# Learned estimates of DFT results for real and hypothetical materials (not first-principles results)

crystalline CoN on a-ZrO2, with 7 interfacial O atoms per nm² was studied in ML-r²SCAN (remark: a learned potential made the glass), where its ideal work of separation with unrelaxed surfaces equals 3.01 J/m^2.

W3Sr on a-HfSiO4 was studied in ML-r²SCAN (remark: a learned potential made the glass), where its ideal work of separation with unrelaxed surfaces equals 2.00 J/m^2.

Within ML-r²SCAN, Mg on amorphous SiO2 (remark: a learned potential made the glass) is found to have an ideal work of separation with unrelaxed surfaces of 1.09 J/m^2.

Within ML-r²SCAN, Zr3Y on a-Al2O3 (remark: a learned potential made the glass) is found to have an ideal work of separation with unrelaxed surfaces of 3.60 J/m^2.

Within ML-r²SCAN, crystalline W3Lu on a-Al2O3 (remark: a learned potential made the glass) is found to have an ideal work of separation with unrelaxed surfaces of 3.59 J/m^2.

crystalline WZr on a-HfSiO4, with 7 interfacial O atoms per nm² was studied in ML-r²SCAN (remark: a learned potential made the glass), where its ideal work of separation with unrelaxed surfaces equals 1.94 J/m^2.

Within ML-r²SCAN, crystalline PtW on a-Al2O3 (remark: a learned potential made the glass) is found to have an ideal work of separation with unrelaxed surfaces of 2.37 J/m^2.

Within ML-r²SCAN, crystalline La3Cr on a-Al2O3, with 7 interfacial O atoms per nm² (remark: a learned potential made the glass) is found to have an ideal work of separation with unrelaxed surfaces of 2.72 J/m^2.

Within ML-r²SCAN, crystalline Au3Ni on amorphous HfO2 (remark: a learned potential made the glass) is found to have an ideal work of separation with unrelaxed surfaces of 0.84 J/m^2.

crystalline Ti3MoN4 on amorphous Al2O3 was studied in ML-r²SCAN (remark: a learned potential made the glass), where its ideal work of separation with unrelaxed surfaces equals 1.28 J/m^2.

VW on a-SiO2 was studied in ML-r²SCAN (remark: a learned potential made the glass), where its ideal work of separation with unrelaxed surfaces equals 2.29 J/m^2.

Within ML-r²SCAN, largely disordered ReTl on a-HfO2, with 4.5 interfacial O atoms per nm² (remark: a learned potential made the glass) is found to have an ideal work of separation with unrelaxed surfaces of 1.73 J/m^2.

Within ML-r²SCAN, Cu3Ta on a-HfO2 (remark: a learned potential made the glass) is found to have an ideal work of separation with unrelaxed surfaces of 1.54 J/m^2.

largely disordered Sc3V on a-HfSiO4, with 7 interfacial O atoms per nm² was studied in ML-r²SCAN (remark: a learned potential made the glass), where its ideal work of separation with unrelaxed surfaces equals 2.61 J/m^2.

Within ML-r²SCAN, crystalline Zr3ScC4 on a-HfO2 (remark: a learned potential made the glass) is found to have an ideal work of separation with unrelaxed surfaces of 3.59 J/m^2.

Within ML-r²SCAN, Si3Cd on amorphous ZrO2 (remark: a learned potential made the glass) is found to have an ideal work of separation with unrelaxed surfaces of 1.58 J/m^2.